These calculated values have been blurred a little, so none is exact

formula	space group	case	method	remark	result
wurtzite ZnO	-	F on O's site next to S on O's site	approximate HSE06	the host may rearrange around S_O(+2)	binding energy (positive if they attract) (Fermi level at the valence band's top) 0.14 eV
Y3Al5O12	-	-1 state of interstitial Cl, garnet	approximate r2SCAN	In r2SCAN a form with the displaced host atom further from the guest, or the host further rearranged, lies up to 0.7 eV below the lowest compact form	long-range migration barrier (along [1 -1 1]) 1.19 eV
bixbyite Y2O3	-	single O interstitial in the first coordination shell of Al on the Y sublattice	approximate HSE06	-	association energy for Al_Y(0) + O_i(-2) → Al_Y–O_i(-2) -0.02 eV
m-HfO2	-	scandium substituting for hafnium paired with interstitial lithium	approximate HSE06	the host may rearrange around Sc_Hf(+1)	equilibrium binding energy at the host's own trapped hole's level 0.16 eV
wurtzite GaN	-	Ca on the Ga site paired with substitutional In on the Ga sublattice	approximate HSE06	-	+1/0 thermodynamic level (from VBM) 0.19 eV
HfZrO4	Pc	first-neighbour pair formed by a single Mg atom replacing Hf and Ta substituting for Hf, an ordered alloy	approximate HSE06	some electrons of Mg_Hf–Ta_Hf(-5) may be the host's own; Mg_Hf–Ta_Hf(-5) may not be converged; some electrons of Ta_Hf(-3) may be the host's own	binding energy for Mg_Hf(-2) + Ta_Hf(-3) → Mg_Hf–Ta_Hf(-5) -1.2 eV
zinc-blende AlAs	-	interstitial Ti atoms carrying total charge +1, unpaired electrons: 3	approximate HSE06	-	long-range migration barrier (in all three dimensions) 2.12 eV
2H-WSe2	P63/mmc	O substituting for Se and Nb on the W sublattice on neighbouring sites	approximate HSE06	-	binding energy for all-neutral constituents 0.38 eV